Learned estimates of DFT results for possibly hypothetical materials

When crystalline Nb3Ir on amorphous HfSiO4 with 2 O/nm² between them is calculated with ML-r2SCAN (remark: a learned potential made the glass), the W_sep (unrelaxed) is 2.29 J m⁻².
We ran ML-r2SCAN on amorphous Al2O3 covered by Sr3Sn, with 2 interfacial O atoms per nm² (remark: a learned potential made the glass) and found that its W_sep (unrelaxed) is 2.61 J m⁻².
We ran ML-r2SCAN on amorphous HfO2 covered by GaV (remark: a learned potential made the glass) and found that its W_sep (unrelaxed) is 1.03 J m⁻².
When amorphous HfSiO4 covered by Lu3Nb is calculated with ML-r2SCAN (remark: a learned potential made the glass), the W_sep (unrelaxed) is 3.27 J m⁻².
When crystalline Hf3V on amorphous ZrO2 is calculated with ML-r2SCAN (remark: a learned potential made the glass), the W_sep (unrelaxed) is 4.74 J m⁻².
We ran ML-r2SCAN on crystalline MgTiN2 on amorphous ZrO2 (remark: a learned potential made the glass) and found that its W_sep (unrelaxed) is 2.23 J m⁻².
When amorphous SiO2 covered by In3Hf is calculated with ML-r2SCAN (remark: a learned potential made the glass), the W_sep (unrelaxed) is 0.14 J m⁻².
When amorphous Al2O3 covered by crystalline RhRu is calculated with ML-r2SCAN (remark: a learned potential made the glass), the W_sep (unrelaxed) is 1.31 J m⁻².
We ran ML-r2SCAN on crystalline W3Be on amorphous ZrO2 with 2 O/nm² between them (remark: a learned potential made the glass) and found that its W_sep (unrelaxed) is 3.26 J m⁻².
We ran ML-r2SCAN on amorphous ZrO2 covered by crystalline Ir3Ta, with 4.5 interfacial O atoms per nm² (remark: a learned potential made the glass) and found that its W_sep (unrelaxed) is 3.62 J m⁻².
We ran ML-r2SCAN on amorphous HfSiO4 covered by AlPd (remark: a learned potential made the glass) and found that its W_sep (unrelaxed) is 0.91 J m⁻².
We ran ML-r2SCAN on amorphous HfO2 covered by Rh3Ta (remark: a learned potential made the glass) and found that its W_sep (unrelaxed) is 2.14 J m⁻².